Surrogate-model predictions

Compound & Functional & Work of separation W_sep [J m⁻²] \\
\hline
hexagonal WSe2(0001) deposited on orthorhombic Ca3SiO(110) & ML-estimated r2SCAN+rVV10 & 0.56 \\